ML-r2SCAN meta-GGA gives amorphous Fe58B22Si20 (remark: a learned potential made the glass; the modulus is about 15% above a fully relaxed glass's) a Young's modulus of 191 GPa.

ML-r2SCAN meta-GGA predicts that ordered Ni3Sn0.6Ge0.4 in Ama2, No. 40 has a bulk modulus of 193 GPa.